orthorhombic SnLa2S5 in Pbam, substitutional Ni on the Sn site (NiSn) by ML-DD-RSH-CAM (remark: further charges may be stable) => charge-state transition level (0/1−) referenced to the VBM 0.16 eV
trigonal cesium hexafluorostannate in P-3m1, missing F atom (VF) by ML-HSE06 (remark: further charges may be stable) => charge-state transition level (0/1−) referenced to the VBM 6.08 eV
orthorhombic SiZrO4 in Cmmm, Zr interstitial (Zr_i) by ML-HSE06 (remark: further charges may be stable) => charge-state transition level (0/1−) referenced to the VBM 4.20 eV
rhombohedral C7H7BO3 in R3c, substitutional Au on the H site (AuH) by ML-r2SCAN with HSE06 band edges (remark: further charges may be stable) => charge-state transition level (0/1−) referenced to the VBM 3.64 eV
monoclinic RbVO8P2 in P2_1/c, substitutional Ti on the vanadium site (Ti_V) by ML-HSE06 (remark: further charges may be stable) => charge-state transition level (0/1−) referenced to the VBM 1.65 eV
ZnGa2Te4 in I-4, Zn vacancy by ML-r2SCAN+rVV10 with HSE06 band edges (remark: further charges may be stable) => charge-state transition level (0/1−) referenced to the VBM 0.22 eV
monoclinic ZnAg2SiTe2S2 in C2, substitutional Li on the Zn site (LiZn) by ML-r2SCAN+rVV10 with HSE06 band edges (remark: further charges may be stable) => charge-state transition level (0/1−) referenced to the VBM 0.08 eV
hexagonal CoMgS2 in P6_3/mmc, Co antisite on the S site (CoS) by ML-HSE06 (remark: further charges may be stable) => charge-state transition level (0/1−) referenced to the VBM 1.67 eV
tetragonal MgK2H4 in I4/mmm, substitutional Nd on the K site (NdK) by ML-HSE06 (remark: further charges may be stable; 4f levels left out) => charge-state transition level (0/1−) referenced to the VBM 4.56 eV
Y2AlBO6 in P-1, Li on Y's site by ML-r2SCAN with HSE06 band edges (remark: further charges may be stable) => charge-state transition level (0/1−) referenced to the VBM 1.38 eV
monoclinic SnAl4Se7 in Pc, substitutional Fe on the Al site (FeAl) by ML-r2SCAN+rVV10 with HSE06 band edges (remark: further charges may be stable) => charge-state transition level (0/1−) referenced to the VBM 1.36 eV
orthorhombic scandium aluminate in Pnma, substitutional Ti on the Al site (TiAl) by ML-r2SCAN with HSE06 band edges (remark: further charges may be stable) => charge-state transition level (0/1−) referenced to the VBM 5.52 eV
orthorhombic ScBiTe3 in Cmc2_1, missing Bi atom (VBi) by ML-r2SCAN+rVV10 with HSE06 band edges (remark: further charges may be stable) => charge-state transition level (0/1−) referenced to the VBM 0.02 eV
trigonal ordered CuSn0.5Si0.5S2 in P3_121, missing Cu atom (VCu) by ML-r2SCAN+rVV10 with HSE06 band edges (remark: further charges may be stable) => charge-state transition level (0/1−) referenced to the VBM 0.07 eV
orthorhombic AuAgBa4O6 in Cmcm, substitutional N on the O site (NO) by ML-DD-RSH-CAM (remark: further charges may be stable) => charge-state transition level (0/1−) referenced to the VBM 2.25 eV
tetragonal BeZnSe2 in I-42d, substitutional Li on the Zn site (LiZn) by ML-HSE06 (remark: further charges may be stable) => charge-state transition level (0/1−) referenced to the VBM 0.14 eV
tetragonal strontium stannate in I4/mcm, substitutional Li on the Sr site (LiSr) by ML-DD-RSH-CAM (remark: further charges may be stable) => charge-state transition level (0/1−) referenced to the VBM 1.86 eV
NH4CsF2 in Pnma, O on F's site by ML-r2SCAN with HSE06 band edges (remark: further charges may be stable) => charge-state transition level (0/1−) referenced to the VBM 3.97 eV
hexagonal AlZnGd3S7 in P6_3, missing S atom (VS) by ML-DD-RSH-CAM (remark: further charges may be stable) => charge-state transition level (0/1−) referenced to the VBM 3.30 eV
trigonal molybdenum sulfide selenide in P-3m1, substitutional Ni on the Mo site (NiMo) by ML-r2SCAN+rVV10 with HSE06 band edges (remark: further charges may be stable) => charge-state transition level (0/1−) referenced to the VBM 0.60 eV
NaSbN2 in R-3m, Ca on Na's site by ML-HSE06 (remark: further charges may be stable) => charge-state transition level (0/1−) referenced to the VBM 2.62 eV
trigonal Bi2SrO6 in P-31m, substitutional Cr on the Bi site (CrBi) by ML-HSE06 (remark: further charges may be stable) => charge-state transition level (0/1−) referenced to the VBM 2.16 eV
monoclinic ZrMgNa2S4 in P2/m, missing Mg atom (VMg) by ML-r2SCAN with HSE06 band edges (remark: further charges may be stable) => charge-state transition level (0/1−) referenced to the VBM 0.55 eV
orthorhombic ZnMg2Se2S in Cmc2_1, substitutional Br on the S site (BrS) by ML-r2SCAN with HSE06 band edges (remark: further charges may be stable) => charge-state transition level (0/1−) referenced to the VBM 3.48 eV